Throughout this document, values are a machine-learned model's estimates of what the named functional would produce, not calculations or measurements. Some random noise has been added.

When a C–B defect pair (C_P–B_Ga) in zinc-blende GaP (No. 216) is treated with surrogate HSE06, the binding energy (positive if they attract) (between neutral defects) is about 0.1 eV.
Based on surrogate HSE06, the Eb for neutral pair from neutral constituents (positive = bound) for N on O's site next to S on O's site in MgO (Fm-3m) is estimated at 0.20 eV.
Estimated binding energy Eb (neutral pair from neutral constituents, positive if bound) for Zr-site Mn complexed with the Au interstitial in monoclinic ZrO2 (P2_1/c) (surrogate HSE06): 2.1 eV.
Result for the first-neighbour pair formed by substitutional Te on the S site and an added Ta atom on top of the layer in 1L-MoS2, surrogate HSE06 level, pair stabilization energy (energy saved by combining two neutral defects into a neutral complex): 0.5 eV.
The surrogate HSE06 number for the binding energy (positive if they attract) (between neutral defects) of a defect pair of a vanadium-for-Zn substitution and an interstitial vanadium atom in zinc blende ZnS is 2.8 eV.
The surrogate HSE06 result for the binding energy of the complex for neutral pair from neutral constituents (> 0 is attractive) of a pair made of a S interstitial defect and a Hf-for-Ti substitution in antiferrodistortive strontium titanate is 1.2 eV.
The association energy (positive if bound) for neutral pair from neutral constituents obtained with surrogate HSE06 for Sn-site La complexed with Sn-site Mg (La_Sn–Mg_Sn) in α-stannous oxide is about 0.6 eV.
The value we adopt for the surrogate HSE06 binding energy (positive if they attract) (between neutral defects) of the complex formed by Ga replacing Cu and a Cu interstitial in cubic Cu2O (Pn-3m) is 0.6 eV.
For a vacancy of Sb next to interstitial Pt in zinc-blende GaSb (F-43m), we find the surrogate HSE06 binding energy (positive if they attract) (between neutral defects) to be 2.7 eV.
Using surrogate HSE06, we find that the pairing energy for neutral defects (energy released on pairing) for a missing beryllium atom neighboring beryllium-site zirconium (VBe–ZrBe) in bromellite (beryllium monoxide) is about 7.81 eV.
The surrogate HSE06 functional places the binding energy (positive if they attract) (between neutral defects) for As on La's site next to vanadium on La's site in rhombohedral LaAlO3 (R-3c) at about 1.1 eV.
Method: surrogate HSE06; property: Eb (energy cost of separating the pair) for neutral pair from neutral constituents; structure: Cl on O's site next to interstitial Nb in rutile GeO2 (P42/mnm); value: -0.54 eV.
With the surrogate HSE06 functional, the binding energy (positive if they attract) (between neutral defects) for the B$_{\mathrm{Si}}$-F$_{\mathrm{O}}$ associate in sinoite (Si$_{2}$N$_{2}$O) works out to about 5.8 eV.
The surrogate HSE06 prediction for the binding energy (positive if they attract) (between neutral defects) of a vacancy of S next to Ca on Zn's site in zinc-blende ZnS (F-43m) is 1.3 eV.
The value we adopt for the surrogate HSE06 binding energy (positive if they attract) (between neutral defects) of the complex formed by a Bi dopant on a Ge site and a Li interstitial in tetragonal germanium oxide is about 0.51 eV.
